Estimates, from a fitted model

Columns: ML-estimated highest phonon frequency [cm⁻¹]; ML-estimated Debye temperature [K]; ML-estimated fusion temperature [kelvin]
BrGd(WO4)2 (space group C2/c, #15) 938, 277, 1357
TiFeBi0.83Nd0.17PbO6 (space group P4mm, #99) 709, 328, 1314
GaCoS2 397, 314, 1314
Ca0.1Sr1.9LiCoN2 733, 343, 1380
HoAsS4 (space group C2/c, #15) 437, 255, 1186
YbGa3 (space group Pm-3m, #221) 214, 258, 1086
K2Ca3(SeO3)4 836, 300, 1064
Cs2LiSc0.97Cr0.03F6 520, 276, 1070